According to ML-DFT-r2SCAN, Ac$_{3}$PrV$_{4}$S$_{4}$O$_{12}$ (space group P-1) has an electronic permittivity of 5.18. At the ML-r2SCANh level, ZnBe4(GeN2)5 (space group P42/mmc) shows an electronic permittivity of 4.79. At the ML-DFT-HSE06 level, Zn$_{2}$SeS (space group P3m1) shows an electronic permittivity of 5.57. According to ML-DFT-r2SCAN, KAgNbOF$_{5}$ (space group Pna2$_{1}$) has an electronic permittivity of 2.52. According to ML-HSEsol, Ga$_{2}$InAs$_{3}$ (space group C2) has an electronic permittivity of 11.2. At the ML-DFT-HSE06 level, ZnSnWO6 (space group P-31c) shows an electronic permittivity of 4.56. At the ML-DFT-r2SCAN level, SrWO4 (space group P2/c) shows an electronic permittivity by r2SCAN of 3.68. At the ML-DFT-r2SCAN level, RbLiO (space group P4/nmm) shows an electronic permittivity of 3.10. At the ML-DFT-r2SCAN level, Ac$_{3}$AgSiSe$_{7}$ (space group P6$_{3}$) shows an electronic permittivity by r2SCAN of 7.01. According to ML-DFT-HSE06, LiInRh$_{4}$O$_{8}$ (space group F-43m) has an electronic permittivity of 5.67. According to ML-HSE06, on the structure from r2SCAN, VSeO$_{4}$ (space group P2$_{1}$/c) has an electronic permittivity of 3.66. According to ML-DFT-r2SCAN, FeGeSbO$_{6}$ (space group P4$_{2}$nm) has an electronic permittivity of 4.86. At the ML-DFT-r2SCAN level, Na$_{2}$CN$_{2}$ (space group R-3) shows an electronic permittivity of 2.52. At the ML-DFT-r2SCAN level, Ba$_{2}$MgSi$_{4}$B$_{2}$O$_{14}$ (space group I-42m) shows an electronic permittivity of 2.66. According to ML-DFT-r2SCAN, trigonal Tc₂ZnO₈ (space group No. 147) has an electronic permittivity by r2SCAN of 3.31. According to ML-DFT-HSE06, BAsO$_{3}$Se (space group R3) has an electronic permittivity of 3.43.